Surrogate-model predictions

crystal; symmetry; case; functional; result
HfZrO4; Pc; Ba_Zr-V_O complex, an ordered alloy; surrogate HSE06; binding energy evaluated at mid-gap 2.29 eV
CuAu-I ordered InGaAs2; P-4m2; complex of Ge at a site normally held by In and a single Ga vacancy at nearest-neighbour separation, an ordered alloy; ML-HSE06; binding energy of the -2 complex 0.84 eV
diamond-cubic Ge; -; nearest-neighbour pair of substitutional Si on the Ge site and one Cu atom in an interstitial position; ML-predicted HSE06; pair binding energy for a Fermi level at the valence band's top 0.04 eV
zinc-blende GaSb; F-43m; complex of a Cl atom occupying a Sb site and a Be atom at an interstitial site; surrogate HSE06; association energy for Cl_Sb(+2) + Be_i(0) → Cl_Sb–Be_i(+2) 0.88 eV